Estimated by a model fitted to DFT

monoclinic HfO2 in P21/c, Ag on Hf's site next to P on O's site by estimated HSE06 (remark: shallow levels aren't counted) -> charge-state transition level (0/2-) referenced to the VBM 3.31 eV
low quartz (silicon(IV) oxide), V_Si–N_i complex by ML-estimated HSE06 (remark: shallow levels aren't counted) -> charge-state transition level (2-/3-) under the CBM 2.03 eV
hafnium(IV) silicate in #141, Ba_Hf–V_O complex by ML-HSE06 -> binding energy for Ba_Hf²⁻ + V_O²⁺ → (Ba_Hf-V_O)⁰ (isolated defects minus complex) 3.01 eV
hexagonal boron nitride, Mg_B–Li_i complex by ML-estimated HSE06 -> binding energy for Mg_B⁻ + Li_i⁺ → (Mg_B-Li_i)⁰ (isolated defects minus complex) 2.32 eV